crystal; symmetry; case; theory; result
rhodium gallium phosphide Rh8Ga2P; C2/m; (201)-oriented surface; ML-RPBE; energy of chlorine adsorption with the revised Perdew–Burke–Ernzerhof (RPBE) functional -0.80 eV
tin molybdenum selenide Sn3Mo15Se19; P2_1/m; (10-1)-oriented surface; ML-DFT-r2SCAN; DFT-r2SCAN adsorption energy of atomic sulfur -0.11 eV
lithium silver aluminum selenide LiAgAl2Se4; P2_1; (102)-oriented surface; an ML model of the study of adsorption in HSE06 (starting from r2SCAN+rVV10's structures); HSE06 ΔE_ads(O) 1.01 eV
Hf2VFe5B2; P4/mbm; (201) surface; ML-BEEF-vdW, on RPBE's structures; BEEF-vdW adsorption energy of CO -2.37 eV
MgInGa6 intermetallic; Pmm2; (001)-oriented surface; ML-RPBE; energy of hydrogen adsorption with the revised Perdew–Burke–Ernzerhof (RPBE) functional 0.37 eV
Hf3AlNi5Pd3 intermetallic; Immm; (103)-oriented surface; ML-DFT-r2SCAN; DFT-r2SCAN adsorption energy of atomic hydrogen -0.84 eV
thulium palladium silicide Tm2PdSi3; P6/mmm; (10-11)-oriented surface; ML-BEEF-vdW, on RPBE's structures; E_ads(O) from BEEF-vdW -2.06 eV
vanadium manganese oxide V2Mn3O8; P6_3mc; (10-10)-oriented surface; an ML model of the study of adsorption in HSE06+D4 (starting from r2SCAN's structures); adsorption energy E_ads of OH calculated using HSE06 with the D4 dispersion correction 0.01 eV
N2AsH; Cmcm; (130) surface; ML-DFT-r2SCAN; DFT-r2SCAN adsorption energy of atomic hydrogen -0.18 eV
MgO; P63/mmc; (21-30) surface; an ML model of the study of adsorption in HSE06+D4 (starting from r2SCAN's structures); N* adsorption energy ΔE_ads (hybrid DFT, HSE06+D4) 1.67 eV
Zr5Al8Co12Ge3; R-3m; (01-15) surface; ML-RPBE; RPBE adsorption energy of CO -2.15 eV
Cr4Fe16PdAu3 intermetallic; R-3m; (10-17)-oriented surface; ML-RPBE; energy of hydrogen adsorption with the revised Perdew–Burke–Ernzerhof (RPBE) functional -0.55 eV
Ti3Ni2Pt2AlSi4(0001); R3m; -; ML-RPBE; energy of sulfur adsorption with the revised Perdew–Burke–Ernzerhof (RPBE) functional -1.05 eV
scandium tantalum nitride Sc3TaN4; P3m1; (11-20)-oriented surface; an ML model of the study of adsorption in HSE06+D4 (starting from r2SCAN's structures); adsorption energy E_ads of NH calculated using HSE06 with the D4 dispersion correction -1.63 eV
indium bismuth oxide In31Bi29O; Cm; (31-1)-oriented surface; an ML model of the study of adsorption in HSE06 (starting from r2SCAN+rVV10's structures); HSE06 ΔE_ads(S) -0.51 eV
Ca6Pr5Tl3Ni4Sn8(010); P1; -; ML-RPBE; RPBE adsorption energy of NH -0.58 eV